Estimated by a model fitted to DFT

Calculations on P63/mmc Er(10-10) on Fm-3m LuS(100) with estimated r²SCAN+rVV10 yield a work of separation W_sep of 1.7 J m-2.